Estimated by a model fitted to DFT

Sb(0001) on Sc-ended ScB2(0001) (aluminium diboride structure) by ML-estimated r²SCAN+rVV10 (remark: this method has passed no lab check, and failed one on pairs that react) => ideal work of separation 1.6 J/m2
CsCl-type SmRh (100)/cubic KCl (100) interface by ML-estimated r²SCAN+rVV10 (remark: this method failed a lab check: work of separation) => ideal work of separation 0.6 J/m2
Pm-3m YbHg(100) on Pm-3m HoTl(110) by ML-estimated r²SCAN+rVV10 => ideal work of separation 2 J/m2
Pnma SnSe(100) on Immm LiC(011) by ML-estimated r²SCAN+rVV10 => ideal work of separation 0.4 J/m2